Output of a DFT surrogate for known or invented materials

[ML-r2SCAN+U] SrCd2Ni3P4O16 [P-1, triclinic]: Young's modulus = 127 GPa
[ML-r2SCAN+U] Mg3Cu3MnO8 [R-3m, rhombohedral]: Young's modulus = 186 GPa
[ML-r2SCAN] LiCa6In3Ga6Ni2 [I4/mmm, tetragonal]: Young's modulus = 75 GPa
[ML-r2SCAN+rVV10] CuMnIn2Se4 [I-42m]: Young's modulus = 23 GPa
[ML-r2SCAN+rVV10] C11H10N2O6 [P-1, triclinic]: Young's modulus = 18 GPa
[ML-r2SCAN] IrSiPt [Pnma, orthorhombic]: Young's modulus = 220 GPa
[ML-r2SCAN] SrSn2O5 [Pbam, orthorhombic]: Young's modulus = 154 GPa
[ML-PBEsol] Zr4Po3Te4S [R-3m, rhombohedral]: Young's modulus = 43 GPa